1. Ca₃NiCu₂ (space group Pnma): ML-r2SCAN net moment 0.001 μB/atom
2. YAu3 (space group Pmmm): ML-r2SCAN resistivity times mean free path along worst axis 17.9 ×10⁻¹⁶ Ω m²
3. Tm₃Fe₁₅Te₁₂S₂ (space group Imm2): ML-r2SCAN interband ε2 (0.5 eV) 16.1
4. CeSiSe (space group P4/nmm): ML-r2SCAN plasmonic quality −ε1/ε2 at 633 nm 0.01
5. Y₄Hf₃Se₆S₆ (space group Cc): ML-r2SCAN shifted to the HSE06 gap onset of direct absorption at 1 per μm 2.64 eV
6. Hf7Zr9Mn14CrO48 (space group Cm): ML-r2SCAN+U magnon bandwidth 8.7 meV
7. Gd₃Zn₂Cu₄P₆ (space group Cmmm): ML-r2SCAN Poisson ratio 0.272
8. V₂NbO₆ (space group P-31m): ML-r2SCAN+U elastic constant (C13) 178 GPa